Surrogate-model predictions

surrogate HSE06 gives Re on Zn's site next to interstitial Li in zincite (ZnO) (remark: shallow levels aren't counted) a ε(+3/+2) − E_V of 1.47 eV. ML-HSE06 predicts that Ni on the Hf site paired with a Sc atom occupying a Hf site in monoclinic HfO2 (remark: shallow levels aren't counted) has a transition level above valence band (+1/0) of 0.59 eV. ML-HSE06 predicts that Mg occupying one Si site adjacent to Pt occupying one C site in 4H-SiC (remark: shallow levels aren't counted) has a transition level for +2/+1 relative to the VBM of 0.91 eV. ML-predicted HSE06 predicts that one Ti atom in place of a host Al atom directly beside a single Nb atom replacing Al in w-AlN has a binding energy of the complex formed via Nb_Al(+1) + Ti_Al(+1) → Nb_Al–Ti_Al(+2) of -0.23 eV. ML-predicted HSE06 predicts that a complex of Sc substituting for Zr and an interstitial N atom at nearest-neighbour separation in monoclinic ZrO2 has a binding energy (positive if they attract) (Sc_Zr(-1) + N_i(+2) → Sc_Zr–N_i(+1)) of 0.79 eV. estimated HSE06 predicts that Mn on Si's site next to interstitial Co in silicon (remark: shallow levels aren't counted) has a position of the +1/0 level above the VBM of 0.5 eV. ML-predicted HSE06 predicts that a vacancy of O next to interstitial Cu in α-quartz SiO2 in P3221 has a binding energy with the Fermi level at mid-gap of 0.85 eV. ML-estimated HSE06 predicts that Sr replacing an Al atom beside substitutional Lu on the Al sublattice in α-Al2O3 has a binding energy when E_F lies at mid-gap of 0.14 eV. surrogate HSE06 gives Pt migration by the interstitial mechanism in In2O3 in Ia-3 (bixbyite, charge +4) an activation energy for migration of 1.73 eV. ML-predicted HSE06 gives Mo on Ga's site next to a vacancy of Ga in beta-Ga2O3 in C2/m a binding energy at E_F = the host's own trapped hole's level of -1 eV. ML-HSE06 gives the Sr-on-Ga substitution immediately neighbouring Hf at a site normally held by Ga in wurtzite GaN a binding energy (positive if they attract) (Hf_Ga(+1) + Sr_Ga(0) → Hf_Ga–Sr_Ga(+1)) of 0.23 eV.